Estimates for ideal, clean interfaces

BaNb2O6 (010) [C2221] covered by Co (10-10) [P63/mmc] by estimated r²SCAN+rVV10 (remark: this method failed a lab check: work of separation) -> work of interfacial separation 0.98 J m⁻²
NbO (100) [Pm-3m] covered by Ti2C (100) [Fd-3m] by estimated r²SCAN+rVV10 -> work of interfacial separation 5.2 J m⁻²
CuInS2 (103) [I-42d] covered by CaGe2O5 (100) [P-1] by estimated r²SCAN+rVV10 -> work of interfacial separation 0.72 J m⁻²
BaCu4S3 (010) [Cmcm] covered by InTaO4 (110) [P2/c] by estimated r²SCAN+rVV10 -> work of interfacial separation 1.25 J m⁻²
Ru (0001) [P63/mmc] covered by Nb6C5 (11-1) [C2/m] by estimated r²SCAN+rVV10 -> work of interfacial separation 4.04 J m⁻²
CoGe (001) [C2/m] covered by YMg (100) [Pm-3m] by estimated r²SCAN+rVV10 -> work of interfacial separation 3.8 J m⁻²
AlGaN2 (110) [Pmc21] [wurtzite (10-10)] covered by Cu3Al (001) [Pmmn] by estimated r²SCAN+rVV10 (remark: this method failed a lab check: work of separation) -> work of interfacial separation 2.22 J m⁻²
I4/mcm Co2B(101) on I4/mmm ZrH2(112) by estimated r²SCAN+rVV10 -> work of interfacial separation 3.66 J m⁻²
Ni3P (100) [I-4] covered by Ag (100) [Fm-3m] by estimated r²SCAN+rVV10 -> work of interfacial separation 2.28 J m⁻²
Li(110) on BeAl2O4(101) (olivine structure) by estimated r²SCAN+rVV10 (remark: this method failed a lab check: a work of adhesion's change between two substrates) -> work of separation (WoS) 1.67 J m⁻²
P63/mmc Tc(0001) on Pnnm Zr2Se(010) by estimated r²SCAN+rVV10 -> work of interfacial separation 3.61 J m⁻²
CaNb2O6 (010) [Pbcn] covered by ZrO2 (110) [Fm-3m] by estimated r²SCAN+rVV10 -> work of interfacial separation 2.04 J m⁻²
Fe2B (211) [I4/mcm] covered by Ti5Si3 (10-10) [P63/mcm] by estimated r²SCAN+rVV10 -> work of interfacial separation 4.41 J m⁻²
I41/amd LuVO4(100) on P42/mnm TiO2(110) by estimated r²SCAN+rVV10 -> work of interfacial separation 1.49 J m⁻²
RbI (110) [Fm-3m] covered by BaAg5 (0001) [P6/mmm] by estimated r²SCAN+rVV10 (remark: this method failed a lab check: work of separation) -> work of interfacial separation 0.42 J m⁻²
KMgF3 (110) [Pm-3m] covered by PbTiO3 (100) [P4mm] by estimated r²SCAN+rVV10 -> work of interfacial separation 1.36 J m⁻²
Te (10-10) [P3121] covered by SrGa4O7 (100) [C2/c] by estimated r²SCAN+rVV10 -> work of interfacial separation 0.44 J m⁻²
P-31m CdAs2O6(10-11) on P42/mnm SnO2(100) by estimated r²SCAN+rVV10 -> work of interfacial separation 1.25 J m⁻²
F-43m CdTe(110) on P21/c Ca3WO6(10-1) by estimated r²SCAN+rVV10 -> work of interfacial separation 0.52 J m⁻²
FeSi (100) [P213] covered by HgCdTe2 (001) [P-4m2] [zincblende (100)] by estimated r²SCAN+rVV10 -> work of interfacial separation 1.42 J m⁻²
NbIr (110) [P4/mmm] covered by MgB2 (0001) [P6/mmm] by estimated r²SCAN+rVV10 -> work of interfacial separation 5.61 J m⁻²
BaS (100) [Fm-3m] covered by MgSb2O6 (001) [P42/mnm] by estimated r²SCAN+rVV10 -> work of interfacial separation 1.89 J m⁻²
BeS (100) [F-43m] covered by TaAs2 (20-1) [C2/m] by estimated r²SCAN+rVV10 (remark: this method failed a lab check: work of separation) -> work of interfacial separation 0.78 J m⁻²
Tm2O2S (01-11) [P-3m1] covered by Ag2F (10-10) [P-3m1] by estimated r²SCAN+rVV10 (remark: this method failed a lab check: work of separation) -> work of interfacial separation 1.04 J m⁻²